Approximate values: calculated results with some random noise added.

In approximate r²SCAN+rVV10 with HSE06 band edges, the conduction band step from LiZnP to Si<sub>3</sub>Ge associated with P-4m2 Si3Ge(112) [diamond structure (110)] on F-43m LiZnP(110) is about -0.38 eV.
We consider S in place of As or P at the interface of In0.5Al0.5As on InP(001) (0.72×10¹⁴ per cm²), for which the approximate r2SCAN meta-GGA ΔE<sub>seg</sub> (InP bulk → interface) is 0.03 eV.
Here the two-dimensional migration barrier ΔE<sub>m</sub> in the (0 0 1) plane (upper limit) for cobalt hopping between interstitial positions in β-Ga<sub>2</sub>O<sub>3</sub> (C2/m, monoclinic, charge state +1, unpaired electrons: 2) is given by approximate r2SCAN meta-GGA as about 0.94 eV.
If you need the change in the band discontinuities ΔE<sub>v</sub> and ΔE<sub>c</sub> (Al<sub>0.5</sub>Ga<sub>0.5</sub>As minus GaAs) for substitutional P on the As site at the Al<sub>0.5</sub>Ga<sub>0.5</sub>As/GaAs(001) interface (sheet concentration of 1.56×10¹⁴ atoms/cm²), approximate r2SCAN meta-GGA gives 0.01 eV.
Note on Sn on ZnSe(110) (remark: this method failed a lab check: a barrier's change between two contacts on one III–V crystal; this method failed a lab check: a barrier's change between two nitrides or other such compounds on Si or Ge): hole barrier height with approximate r²SCAN with HSE06 band edges is about 1.99 eV.
Our approximate r²SCAN+rVV10 with HSE06 band edges estimate of the valence band step from Si to MoS<sub>2</sub> for MoS<sub>2</sub> (0001) [P6<sub>3</sub>/mmc] grown on Si (100) [Fd-3m] is -0.04 eV.
The conduction band step from LaAlO<sub>3</sub> to Ga<sub>2</sub>AsP obtained with approximate r²SCAN+rVV10 with HSE06 band edges for Ga<sub>2</sub>AsP (100) [P-4m2] [zincblende (110)] grown on LaAlO<sub>3</sub> (110) [Pm-3m] is 0.64 eV.
Question: For C on O's site next to Ta on Zr's site in monoclinic ZrO2 (P21/c), what is the transition level (5+/-) above E<sub>v</sub> in approximate HSE06 hybrid DFT? Answer: about 2.69 eV.
The approximate r2SCAN meta-GGA functional places the acceptor level (0/-) above E<sub>v</sub> for the F<sub>O</sub>–F<sub>O</sub> pair in cubic Sc<sub>2</sub>O<sub>3</sub> (Ia-3, cubic) at 4.9 eV.
Within the approximate r²SCAN+rVV10 with HSE06 band edges approximation, the hole barrier height for a film of CrB (010) [Cmcm] on Gd<sub>3</sub>BiO<sub>3</sub> (100) [C2/m] (remark: this method failed a lab check: a barrier's change between two metals on one substrate; 4f levels left out) takes the value -0.1 eV.
Approximate r2SCAN meta-GGA | the Al<sub>Hf</sub>–Al<sub>Hf</sub> pair in monoclinic ordered Hf<sub>0.5</sub>Zr<sub>0.5</sub>O<sub>2</sub> (Pc, monoclinic, ordered arrangement of the alloy atoms) (remark: the host may rearrange around Al_Hf–Al_Hf(0)) | transition level (0/2-) above E<sub>v</sub> | 1.21 eV
